Rough figures, taken from calculations and perturbed at random

ferroelectric orthorhombic HfO2, nearest-neighbor F_{O}–Y_{Hf} pair
functional: approximate HSE06
pair binding energy (> 0 is attractive) for Fermi energy at the conduction band edge: -0.08 eV